Machine-learning estimates, not calculations

formula & system & theory & result \\
\hline
w-AlN & 1NN complex of a single Ni interstitial with substitutional Si on the Al site & ML-estimated HSE06 & binding energy associated with Si_Al(+1) + Ni_i(+2) → Si_Al–Ni_i(+3) -1.37 eV \\
4H-SiC & substitutional Ba on the Si sublattice next to Ge in place of one C atom & surrogate HSE06 & fixed-charge binding energy for Ba_Si(+1) + Ge_C(+1) → Ba_Si–Ge_C(+2) 1.16 eV \\
m-HfO2 & Mo-on-Hf substitution next to the Sc_Hf substitutional defect & estimated HSE06 & binding energy (attraction positive) for Mo_Hf(+1) + Sc_Hf(-1) → Mo_Hf–Sc_Hf(0) 0.29 eV \\
β-Si3N4 & Hf_Si-Li_i pair & ML-estimated HSE06 & pair binding energy at total charge 0 1.1 eV \\
diamond (C) & S_C-F_i complex & ML-estimated HSE06 & binding energy for S_C(+1) + F_i(-1) → S_C–F_i(0) 1.83 eV \\
c-BN & single Si atom replacing B in the first coordination shell of Ca substituting for B & estimated HSE06 & binding energy at E_F = the conduction band's bottom 0.57 eV \\
ZB GaAs & nearest-neighbour configuration of Ga substituting for As and Ti substituting for Ga & estimated HSE06 & binding energy evaluated at the valence band's top 0.31 eV \\
wurtzite GaN & complex of O replacing a N atom and substitutional Ti on the Ga sublattice & ML-HSE06 & binding energy with the Fermi level at mid-gap -0.59 eV \\
corundum (Al2O3) & complex of La on the Al site and interstitial C & ML-predicted HSE06 & pair binding energy for a Fermi level at the valence band's top -0.26 eV \\
wurtzite ZnO & Nb_Zn-S_O complex & estimated HSE06 & neutral complex dissociation energy 0.01 eV \\
monoclinic ZrO2 & substitutional Zn on the Zr sublattice beside a Te_O substitution & ML-HSE06 & defect-pair binding energy for Te_O(+6) + Zn_Zr(0) → Te_O–Zn_Zr(+6) 3.27 eV \\
monoclinic Ga2O3 & Ga on O's site next to Ta on Ga's site & ML-estimated HSE06 & binding energy of the complex formed via Ga_O(-1) + Ta_Ga(+1) → Ga_O–Ta_Ga(0) 1.2 eV \\
zircon-type ZrSiO4 & Re on the Zr site paired with interstitial Na & surrogate HSE06 & E_B (neutral) 1.56 eV \\
rhombohedral LaAlO3 & complex of a Ge_Al substitution and a niobium atom occupying a lanthanum site & ML-predicted HSE06 & binding energy (positive if they attract) (between neutral defects) 0.3 eV \\
silicon & nearest-neighbor pair of a Na_i interstitial and interstitial F & ML-HSE06 & E_B (neutral) 1.5 eV \\
sinoite (Si2N2O) & complex of Sc in place of one Si atom and a Na atom at an interstitial site & ML-predicted HSE06 & binding energy of the neutral pair 6.04 eV \\